Estimated by a model fitted to DFT

Q: What does ML-estimated r²SCAN+rVV10 give for Cd(0001)/WB(110) (remark: this method has passed no lab check, and failed one on pairs that react)?
A: The work of separation is 1.7 J m⁻².

Task: estimate the ML-estimated r²SCAN+rVV10 result for the orthorhombic SrNbO3(010)/tetragonal NbGa3(001) interface.
Answer: work of separation 2 J m⁻²

Task: estimate the ML-estimated r²SCAN+rVV10 result for the cubic Bi2Ir2O7(111)/cubic YIr2(100) interface.
Answer: work of separation 2.9 J m⁻²

Q: What does ML-estimated r²SCAN+rVV10 give for the hexagonal Hf(0001)/cubic Mo3Si(110) interface?
A: The work of separation is 4.5 J m⁻².